Machine-learning estimates, not calculations

We ran ML-r²SCAN+rVV10 on the α-W(110)/Ba₃As₁₄(011) interface (remark: this method failed a lab check: work of separation) and found that its work of separation is 1.9 J/m².